Source of all values: a machine-learned model estimating the named method's output, not calculations or measurements. Some random noise has been added.

As for the complex formed when the Ag_i defect joins the vacancy-centred Ga2V cluster in Ge, the interstitial binding energy (relative to the existing neutral cluster and a distant neutral interstitial, positive if bound) with ML-predicted HSE comes out at about 3.7 eV.
For interstitial Pt next to interstitial S in zinc-blende SiGe (F-43m, an ordered alloy), ML-predicted HSE gives the complex binding energy (neutral pair from neutral constituents, energy released on pairing) as 1.0 eV.
For the In-N pair (InSi–NSi) in Si, ML-predicted HSE gives the pairing energy (neutral defects, > 0 is attractive) as 2.3 eV.
Applied to the Pd-Zr pair (Pdᵢ–Zrᵢ) in Ge (germanium), ML-predicted HSE gives the binding energy (positive if they attract) (between neutral defects) as 1.3 eV.
